1. Ca2Cu3Ni3O8 (P-1), (01-1) surface, from the bulk band edges: ML-r²SCAN ionization energy 4.07 eV
2. LaO8RbTe2 (0 0 1) (C2/c, #15): ML-r²SCAN ionization energy 6.04 eV
3. BaF7Sb (P-1, #2), Sb_{F}, at the chemical potential limit most favorable to the defect: ML-r2SCAN with HSE06 band edges (remark: further charges may be stable) formation energy with the Fermi level at midgap 2.04 eV
4. BeCdLu2Rb2Se6 (P-1, #2): ML-GW (G0W0@r2SCAN) predicted VBM–CBM gap 3.64 eV
5. CsNaSiTe4Zn (C2/c, #15): ML-r²SCAN directionally averaged lattice thermal conductivity κ_l at room temperature for a monoisotopic composition (Peierls–Boltzmann equation, r2SCAN) 0.33 W/m-K
6. Fe3Ir3V2 (Pm, #6): ML-r²SCAN formation energy from the elements -0.33 eV per atom
7. AuO4YZn2 (01-12) (P-3m1, #164): ML-r²SCAN surface energy γ 0.77 J m⁻²
8. amorphous Si0.65Al0.14B0.14Mg0.07O1.79: ML-r2SCAN+rVV10 (remark: a learned potential made the glass) modulus of elasticity 65 GPa